{"compound": "magnesium gallium aluminum selenide MgGaAlSe4", "space_group": "I-4", "method": "ML-r²SCAN+rVV10", "static dielectric constant ε_0": 8.1}
{"compound": "MnSe2O5", "space_group": "Pbcn", "method": "ML-r²SCAN+U, with HSE06's ε∞", "static dielectric constant ε_0": 9.3}
{"compound": "HgAg2SiS4", "space_group": "I222", "method": "ML-DFT-r2SCAN", "static dielectric constant ε_0": 13.6}
{"compound": "NiGe2HC2O3", "space_group": "Cm", "method": "ML-DFT-r2SCAN", "static dielectric constant ε_0": 7.2}
{"compound": "cadmium magnesium telluride CdMg3Te4", "space_group": "Amm2", "method": "ML-r²SCAN and r²SCAN+rVV10", "static dielectric constant ε_0": 8.0}
{"compound": "KNa2Mg6Ga3S12", "space_group": "Imm2", "method": "ML-DFT-r2SCAN", "static dielectric constant ε_0": 9.4}
{"compound": "calcium ruthenium trioxide", "space_group": "P6_3cm", "method": "ML-r²SCAN+rVV10", "static dielectric constant ε_0": 14.0}
{"compound": "calcium chromium vanadium oxide Ca2CrVO6", "space_group": "P6_3/mmc", "method": "ML-r²SCAN, with PBEsol+U's ε∞", "static dielectric constant ε_0": 49.7}
{"compound": "gadolinium molybdenum oxide Gd2MoO6", "space_group": "I4_1/acd", "method": "ML-r²SCAN and HSE06", "static dielectric constant ε_0": 15.2}
{"compound": "Nb3CdP3N10O", "space_group": "C2/m", "method": "ML-DFT-r2SCAN", "static dielectric constant ε_0": 21.1}
{"compound": "ZnCoF5", "space_group": "P21/c", "method": "ML-PBEsol+U", "static dielectric constant ε_0": 9.5}
{"compound": "GdAlO3", "space_group": "Pnma", "method": "ML-DFT-PBEsol", "static dielectric constant ε_0": 19.4}
{"compound": "lanthanum fluoride selenide", "space_group": "P6_3/mmc", "method": "ML-DFT-r2SCAN", "static dielectric constant ε_0": 18.6}
{"compound": "Si2HgMoP6", "space_group": "P-1", "method": "ML-HSEsol", "static dielectric constant ε_0": 16.7}
{"compound": "cobalt chromium osmium oxide Co2CrOsO6", "space_group": "R-3", "method": "ML-r²SCAN+U and HSE06", "static dielectric constant ε_0": 16.0}
{"compound": "Sr6Cd4Te7S3", "space_group": "P1", "method": "ML-r²SCAN and r²SCAN+rVV10", "static dielectric constant ε_0": 13.2}
{"compound": "Sr2VO(PO4)2", "space_group": "C2/c", "method": "ML-r²SCAN+U and HSE06", "static dielectric constant ε_0": 9.7}
{"compound": "Ge3S2O", "space_group": "P3m1", "method": "ML-r²SCAN and r²SCAN+rVV10", "static dielectric constant ε_0": 14.7}
{"compound": "SrInO(BO3)", "space_group": "Aea2", "method": "ML-DFT-r2SCAN", "static dielectric constant ε_0": 9.6}
{"compound": "sodium iridium hydride Na3IrH6", "space_group": "Pnma", "method": "ML-DFT-r2SCAN", "static dielectric constant ε_0": 7.6}
{"compound": "BaB2SnO6", "space_group": "R-3", "method": "ML-DFT-r2SCAN", "static dielectric constant ε_0": 9.7}
{"compound": "sodium zinc titanium oxide Na2ZnTiO4", "space_group": "C2/c", "method": "ML-r²SCAN+U, with HSE06's ε∞", "static dielectric constant ε_0": 13.3}
{"compound": "ScTaMoO6", "space_group": "P42nm", "method": "ML-r²SCAN+U and HSE06", "static dielectric constant ε_0": 41.2}
{"compound": "cadmium palladium fluoride CdPdF6", "space_group": "R-3", "method": "ML-DFT-r2SCAN", "static dielectric constant ε_0": 5.67}
{"compound": "BeCu2BC2N5", "space_group": "C222", "method": "ML-DFT-r2SCAN", "static dielectric constant ε_0": 7.6}
{"compound": "Na2MgO2", "space_group": "Immm", "method": "ML-r²SCANh", "static dielectric constant ε_0": 6.36}
{"compound": "cesium strontium chloride", "space_group": "Pnma", "method": "ML-r²SCAN and r²SCAN+rVV10", "static dielectric constant ε_0": 6.8}
{"compound": "KNaLiBiO4", "space_group": "P2/c", "method": "ML-r²SCAN+U, with HSE06's ε∞", "static dielectric constant ε_0": 11.2}
{"compound": "strontium orthogermanate", "space_group": "P4_2/mbc", "method": "ML-DFT-r2SCAN", "static dielectric constant ε_0": 13.5}
{"compound": "Li2In3CuSn3Te12", "space_group": "Cm", "method": "ML-r²SCAN and r²SCAN+rVV10", "static dielectric constant ε_0": 13.4}
{"compound": "Zr14V7O45", "space_group": "Pa-3", "method": "ML-r²SCAN+U+rVV10", "static dielectric constant ε_0": 25.2}
{"compound": "Ca4P2O", "space_group": "I4/mmm", "method": "ML-DFT-r2SCAN", "static dielectric constant ε_0": 27.9}